| formula | symmetry | system | functional | remark | result |
|---|---|---|---|---|---|
| CsYSc2Te4 | R3m | - | ML-r2SCAN | - | unscreened plasma frequency 2.60 eV |
| Na6SrTi8O20 | R-3 | - | ML-r²SCAN+U | - | shear modulus 52 GPa |
| carbon | Pm3̄n | neutral point defect V_C, C-rich conditions | ML-r2SCAN | - | defect formation enthalpy ΔHf 5.54 eV |
| BaInAuS3 | Cmcm | - | ML-r2SCAN | - | electronic contribution to the dielectric constant from r2SCAN 7.15 |
| CeV3 | Pm-3m | neutral Ce vacancy, Ce-rich | ML-r2SCAN | - | defect formation enthalpy ΔHf 1.95 eV |
| R-3c Al2O3(01-12) on Pnma PbBr2(001) | - | - | ML-r²SCAN+rVV10 with HSE06 band edges | - | valence band lineup (Al₂O₃ measured from PbBr₂) -1.08 eV |
| Ir1 Pd3 Y4 | Fm3̄m | - | ML-r2SCAN | - | unscreened plasma frequency 5.49 eV |
| WMo | Cmmm | (010) surface | an ML model of the study of adsorption in HSE06+D4 (starting from r²SCAN's structures) | - | CO adsorption energy (HSE06+D4) -2.35 eV |
| BL TaNi₂Se₃ | - | - | ML-r²SCAN+rVV10 | this method failed a lab check | separation work 0.343 J m⁻² |
| As1 B2 C1 Li2 Zr2 | P3̄m1 | - | ML-r2SCAN | - | estimated band gap Eg 0.00 eV |
| Ta5Pd3 | P3m1 | - | ML-r2SCAN | - | bulk modulus 213 GPa |
| Al₀.₅₆₂₅Ga₀.₄₃₇₅As₀.₃₁₂₅P₀.₆₈₇₅–Al₀.₀₆₂₅Ga₀.₉₃₇₅As₀.₇₅P₀.₂₅ heterointerface on GaAs(110) | - | - | ML-HSE06 with spin–orbit coupling | this method failed a lab check | conduction band lineup (Al₀.₀₆₂₅Ga₀.₉₃₇₅As₀.₇₅P₀.₂₅ measured from Al₀.₅₆₂₅Ga₀.₄₃₇₅As₀.₃₁₂₅P₀.₆₈₇₅) 0.00 eV |
| InAlP₂(001) with a WIr₃ overlayer | - | - | ML-r2SCAN | - | interface energy E_int 1.06 J m⁻² |
| O20 Sn3 Ta7 (010) surface | C2/c | - | ML-r2SCAN | - | electron work function 3.88 eV |
| β-Al₁.₂₅In₀.₂₅Ga₀.₅O₃–β-(In₀.₁₂₅Ga₀.₈₇₅)₂O₃ heterointerface on β-In₀.₅Ga₁.₅O₃(001) | - | - | an ML model of a dielectric-dependent hybrid with spin–orbit coupling | this method failed a lab check | valence band lineup (β-Al₁.₂₅In₀.₂₅Ga₀.₅O₃ measured from β-In₀.₂₅Ga₁.₇₅O₃) -0.18 eV |
| ordered Mg₀.₅Hg₀.₂₅Zn₀.₂₅S | I4̄2m | neutral point defect V_S, S-rich conditions | ML-r2SCAN | - | defect formation enthalpy ΔHf 2.63 eV |